Approximate values: calculated results with some random noise added.

Approximate r2SCAN+rVV10 predicts the interface separation energy for the Al(100) (Fm-3m)/Na$_{3}$OCl(100) (Pm-3m) interface (remark: this method failed a lab check: work of separation) to be about 1.42 J/m2.
Modelling the HfSi$_{2}$(021) (Cmcm)/Cr$_{2}$AlC(0001) (P6$_{3}$/mmc) interface with approximate r2SCAN+rVV10, one finds that the interface separation energy is about 4.52 J/m2.
In approximate r2SCAN+rVV10, the interface separation energy associated with the SnO(001) (P4/nmm)/CdO(100) (Fm-3m) interface is 0.5 J/m2.
Within the approximate r2SCAN+rVV10 approximation, the work of interfacial separation per unit area for Pd(111) deposited on ZrO$_{2}$(111) (baddeleyite type) (remark: this method failed a lab check: a work of adhesion's change between two substrates) takes the value about 1.2 J/m2.
For Ru(0001) on Cu2O(111) (cuprite structure) (remark: this method failed its lab check), we find the approximate r2SCAN+rVV10 work of interfacial separation per unit area to be about 2.19 J/m2.
For the Nb(100) (Im-3m)/Si$_{2}$CN$_{4}$(100) (Aea2) interface (remark: this method failed a lab check: work of separation), we find the approximate r2SCAN+rVV10 interface separation energy to be 2.80 J/m2.
When the Bi$_{2}$O$_{2}$Se(103) (I4/mmm)/CuBr(110) (F-43m) interface is treated with approximate r2SCAN+rVV10, the interface separation energy is about 0.36 J/m2.
For the interface separation energy of Fd-3m YPt2(110) on Fd-3m Gd2Sn2O7(110) (remark: this method failed a lab check: work of separation), approximate r2SCAN+rVV10 yields 2.5 J/m2.
